Learned estimates of DFT results for materials that may not exist (not first-principles results).

When interstitial S diffusion in MnMgS2 (R3m, No. 160) (path: the easiest) is calculated with ML-HSE06 on a learned potential's paths, the migration barrier is 0.60 eV.
When Ac vacancy diffusion in Ac2Se3 (Pnma, No. 62) (ion charge: 2, path: the easiest) is calculated with ML-HSE06 on a learned potential's paths, the migration barrier is 1.37 eV.
We ran ML-r²SCAN+rVV10 on a learned potential's paths on Ge vacancy diffusion in Ag2GeTe2Se (Imm2, No. 44) (path: the easiest) and found that its migration barrier is 0.71 eV.
We ran ML-HSE06 on a learned potential's paths on Na vacancy diffusion in sodium aluminum dioxide (R-3m, No. 166) (ion charge: 1, path: the easiest) and found that its migration barrier is 0.58 eV.
We ran ML-r²SCAN on a learned potential's paths on interstitial C diffusion in FeY2C (Immm, No. 71) (path: the easiest) and found that its migration barrier is 1.18 eV.
When O vacancy diffusion in HfSi3Sn2O12 (P21, No. 4) (ion charge: -2, path: the easiest) is calculated with ML-r²SCAN on a learned potential's paths, the migration barrier is 1.09 eV.
We ran ML-HSE06 on a learned potential's paths on O vacancy diffusion in C3H8CaNO7P (P21, No. 4) (ion charge: -2, path: the easiest) and found that its migration barrier is 0.81 eV.
We ran ML-r²SCAN on a learned potential's paths on Lu migration by the vacancy mechanism in Lu2Si2O7 (P41212) (charge: 3, path: the easiest) and found that its migration barrier is 2.39 eV.
When Ba vacancy diffusion in CrNiBa2O6 (Fm-3m, No. 225) (ion charge: 2, path: the easiest) is calculated with ML-r²SCAN+U on a learned potential's paths, the migration barrier is 3.85 eV.
When interstitial Zn diffusion in MoZn3N4 (Pmn21, No. 31) (ion charge: 2, path: the easiest) is calculated with ML-r²SCAN on a learned potential's paths, the migration barrier is 0.29 eV.
We ran ML-HSE06 on a learned potential's paths on Cu vacancy diffusion in CuDy2Ge4O12 (P-1, No. 2) (ion charge: 2, path: the easiest) and found that its migration barrier is 1.83 eV.
We ran ML-r²SCAN+rVV10 on a learned potential's paths on Te vacancy diffusion in tellurium (R-3m, No. 166) (path: the easiest) and found that its migration barrier is 0.32 eV.
We ran ML-r²SCAN on a learned potential's paths on Ca vacancy diffusion in Ti6TaCa2C5 (R3m, No. 160) (path: the easiest) and found that its migration barrier is 0.84 eV.
When O vacancy diffusion in TmBiO3 (C2/c, No. 15) (ion charge: -2, path: the easiest) is calculated with ML-HSE06 on a learned potential's paths, the migration barrier is 0.54 eV.
We ran ML-r²SCAN on a learned potential's paths on Br migration by the vacancy mechanism in Sb4O5Br2 (P21/c) (charge: -1, path: the easiest) and found that its migration barrier is 0.68 eV.
When interstitial H diffusion in KCeSiH (Pmma, No. 51) (path: the easiest) is calculated with ML-r²SCAN on a learned potential's paths, the migration barrier is 0.43 eV.
When interstitial Ga diffusion in ordered GaSb0.25As0.75 (P-43m, No. 215) (path: the easiest) is calculated with ML-r²SCAN+rVV10 on a learned potential's paths, the migration barrier is 0.66 eV.
We ran ML-HSE06 on a learned potential's paths on O vacancy diffusion in Ti4SrNi3O12 (I4mm, No. 107) (ion charge: -2, path: the easiest) and found that its migration barrier is 0.67 eV.
When Sr vacancy diffusion in SnSc12Sr2Ge11 (P4mm, No. 99) (path: the easiest) is calculated with ML-r²SCAN on a learned potential's paths, the migration barrier is 1.33 eV.
We ran ML-r²SCAN+rVV10 on a learned potential's paths on interstitial Sr diffusion in Sn8La15Sr5Sb12 (P4/nmm, No. 129) (path: the easiest) and found that its migration barrier is 0.86 eV.
We ran ML-r²SCAN+rVV10 on a learned potential's paths on S migration by the interstitial mechanism in Ba3BiS (Pm-3m) (path: the easiest) and found that its migration barrier is 0.71 eV.
When F vacancy diffusion in SnTiCa4Ge4F30 (R-3, No. 148) (ion charge: -1, path: the easiest) is calculated with ML-HSE06 on a learned potential's paths, the migration barrier is 0.39 eV.
We ran ML-r²SCAN on a learned potential's paths on interstitial In diffusion in GeMgIn (P-62m, No. 189) (path: the easiest) and found that its migration barrier is 0.17 eV.
When Ag vacancy diffusion in Cu2AgAsS4 (I-42m, No. 121) (ion charge: 2, path: the easiest) is calculated with ML-r²SCAN+rVV10 on a learned potential's paths, the migration barrier is 0.77 eV.
We ran ML-r²SCAN on a learned potential's paths on Si vacancy diffusion in RuCaSi2 (P21/m, No. 11) (path: the easiest) and found that its migration barrier is 1.22 eV.
When S vacancy diffusion in USm2S5 (Pnma, No. 62) (ion charge: -2, path: the easiest) is calculated with ML-HSE06 on a learned potential's paths, the migration barrier is 0.73 eV.
When O migration by the vacancy mechanism in Cd4IrO6 (P31m) (path: the easiest) is calculated with ML-r²SCAN on a learned potential's paths, the migration barrier is 1.18 eV.
We ran ML-HSE06 on a learned potential's paths on Y vacancy diffusion in Y2Sr7O10 (R-3m, No. 166) (ion charge: 3, path: the easiest) and found that its migration barrier is 2.75 eV.
We ran ML-r²SCAN+U on a learned potential's paths on O vacancy diffusion in pyrochlore Sc2Mn2O7 (ion charge: -2, path: the easiest) and found that its migration barrier is 0.79 eV.
We ran ML-r²SCAN on a learned potential's paths on interstitial Al diffusion in Al8Zr3Y (R3m, No. 160) (path: the easiest) and found that its migration barrier is 0.61 eV.
We ran ML-r²SCAN on a learned potential's paths on Rb migration by the vacancy mechanism in Rb4Ta3NbO12 (P4/nmm) (charge: 1, path: the easiest) and found that its migration barrier is 2.05 eV.
When Ho vacancy diffusion in GaHo3O6 (Cmc21, No. 36) (ion charge: 3, path: the easiest) is calculated with ML-HSE06 on a learned potential's paths, the migration barrier is 2.03 eV.